formula, method, remark, work of separation (WoS) [J m⁻²]
film of rhombohedral RbDyO2 (0001) on cubic MgAl2O4 (111), ML-r²SCAN+rVV10, this method failed a lab check, 2.01
"film of rock-salt KF (100) on rhombohedral NaInSe2 (11-20), lattice match 2", ML-r²SCAN+rVV10, this method failed a lab check, 0.33